Read every value below as a machine-learned estimate of what the stated method would give, not as a calculation or measurement. Some random noise has been added.

The defect-defect binding energy obtained with ML-predicted HSE06 for a defect pair in wurtzite BeO with one As atom in place of a host Be atom next to a single Sb atom replacing Be (remark: all defects neutral) is 1.71 eV.
The ML-predicted HSE06 prediction for the binding energy of the In vacancy with the W interstitial as its nearest neighbour in In0.5Ga0.5As, with In and Ga in alternate (001) planes (the real alloy is mostly random) (remark: all defects neutral) is 3.3 eV.
Turning to the Te-on-Si substitution at the interface that Si(110) forms with CaSi (CrB type) (remark: an idealized interface), the ML-predicted r2SCAN bulk-to-interface segregation energy amounts to -1.6 eV.
For a system consisting of the Pt(111)/Ti-ended Ti2AlC(0001) (211 MAX structure) junction incorporating C at 7.1 atoms per nm² (remark: this method has passed no lab check, and failed one on pairs that react), the ML-predicted r2SCAN+rVV10 film-substrate work of separation (including relaxation, with the impurity remaining on the surface where it is more stable) is 4.22 J/m².
Result for the Sb_Si substitutional defect and the Si vacancy in adjacent positions in the SiGe, ordered as zinc blende (the real alloy is random) lattice (remark: all defects neutral), ML-predicted HSE06 level, defect-defect binding energy: 1.5 eV.
Density functional theory with ML-predicted r2SCAN+rVV10 puts the interfacial work of separation (both surfaces relaxed, impurity retained by the one that binds it more strongly) for a film of Sn(100) on lithium niobate-type LiNbO3(11-20) with 1.2e15 atoms/cm² of H at the interface (remark: this method failed a lab check: a work of adhesion's change between two substrates) at about 0.4 J/m².
In this work, the neutral complex binding energy for the nearest-neighbour pair of interstitial C and the F-on-O substitution in In2O3 (Ia-3) at the ML-predicted HSE06 level is 0.30 eV.
